Estimated by a model fitted to DFT

formula	symmetry	system	functional	migration barrier [eV]
cubic gallium arsenide	F-43m	Sn(i) migration, zinc-blende, q=+4	ML-estimated HSE06	1.83
BN	P63/mmc	Co migration by the interstitial mechanism, hexagonal, charge +1	estimated HSE06	0.19
rhombohedral lanthanum aluminate	R-3c	In(i) migration, rhombohedral, q=+3	estimated r2SCAN	1.5
YF3	Pnma	As migration by the interstitial mechanism, orthorhombic, charge +1	ML-predicted HSE06	0.99